Neural-network predictions for known or invented materials (not first-principles results):

According to ML-r2SCAN+rVV10 with HSE06 band edges, Sr₂Ta₂O₇(010) grown on K₂PtS₂(013), coincidence cell 2 has a valence offset (film less substrate) of -3.1 eV.
According to ML-r2SCAN+rVV10 with HSE06 band edges, MgGeN₂(120) grown on Ag₂SiO₃(001) has a valence offset (film less substrate) of 0.1 eV.
According to ML-r2SCAN+rVV10 with HSE06 band edges, CdCl₂(0001) grown on BaSnF₆(112̄0) has a valence offset (film less substrate) of 2.2 eV.
According to ML-r2SCAN+rVV10 with HSE06 band edges, Li₂Se(110) grown on hexagonal GaN(0001)A has a valence offset (film less substrate) of 0.5 eV.
At the ML-r2SCAN+rVV10 with HSE06 band edges level, Ca₂Ta₂O₇(110) grown on cubic C(110) shows a valence offset (film less substrate) of 0.1 eV.
At the ML-r2SCAN+rVV10 with HSE06 band edges level, Sb₂Se₃(100) grown on KDyS₂(101̄4) (remark: 4f levels left out) shows a valence offset (film less substrate) of 0.2 eV.
According to ML-r2SCAN+rVV10 with HSE06 band edges, InGaAs₂(112) [zincblende (110)] grown on Si₂N₂O(110) has a valence offset (film less substrate) of 2.0 eV.
According to ML-r2SCAN+rVV10 with HSE06 band edges, Th₃P₄(110) grown on rhombohedral Al₂O₃(0001), coincidence cell 3 has a valence offset (film less substrate) of 3.7 eV.
At the ML-r2SCAN+rVV10 with HSE06 band edges level, Rb₂Se(110) grown on CuInSe₂(110) shows a valence offset (film less substrate) of -0.8 eV.
According to ML-r2SCAN+rVV10 with HSE06 band edges, hexagonal MoS₂(0001) grown on TaON(100) has a valence offset (film less substrate) of 1.9 eV.
According to ML-r2SCAN+rVV10 with HSE06 band edges, hexagonal CdS(101̄0) grown on Ca₄P₂O(001) has a valence offset (film less substrate) of -1.0 eV.
At the ML-r2SCAN+rVV10 with HSE06 band edges level, WS₂(0001) grown on Si(100) shows a valence offset (film less substrate) of -0.2 eV.
According to ML-r2SCAN+rVV10 with HSE06 band edges, BeO(101̄0) grown on Si(110), coincidence cell 3 has a valence offset (film less substrate) of -4.3 eV.
At the ML-r2SCAN+rVV10 with HSE06 band edges level, CaF₂(111) grown on BaAl₂Te₄(100) shows a valence offset (film less substrate) of -4.6 eV.
According to ML-r2SCAN+rVV10 with HSE06 band edges, R-3m RbSmO2(10-14) on Fd-3m Si(100), fit 4 (remark: 4f levels left out) has a valence offset (film less substrate) of -3.0 eV.
According to ML-r2SCAN+rVV10 with HSE06 band edges, BiOI(001) grown on ZrSe₃(001) has a valence offset (film less substrate) of -1.2 eV.